Approximate values: calculated results with some random noise added.

Result for a defect pair of a carbon interstitial and a hydrogen interstitial in Si-I, approximate HSE06 level, transition level below conduction band (+1/0): about 0.4 eV.
Based on approximate HSE06, the transition level below conduction band (+2/+1) for nitrogen at the oxygen position in theta-Al2O3 (No. 12) is estimated at about 5.7 eV.
This section concerns a defect pair of beryllium at the boron position and a nitrogen-site vacancy in hexagonal BN, whose transition level below conduction band (0/-1) in approximate HSE06 is 1.03 eV.
Note on N on O's site next to Sr on Hf's site in HfO2 (Pca21): transition level below conduction band (0/-1) with approximate HSE06 is 3.63 eV.
Evaluating the transition level below conduction band (+2/+1) for a defect pair of calcium at the aluminum position and titanium at the aluminum position in alpha-Al2O3 with approximate HSE06 gives about 7.50 eV.
According to approximate HSE06, the transition level below conduction band (0/-2) for F on O's site next to F on O's site in wurtzite BeO (P63mc) equals about 0.46 eV.
[approximate HSE06] The transition level below conduction band (+1/0) for a defect pair of magnesium at the titanium position and yttrium at the titanium position in anatase (O2Ti) (remark: the host may rearrange around Mg_Ti–Y_Ti(+1); a lower state of Mg_Ti–Y_Ti(+1) may be missing; the host may rearrange around Mg_Ti–Y_Ti(0)) is 2.84 eV.
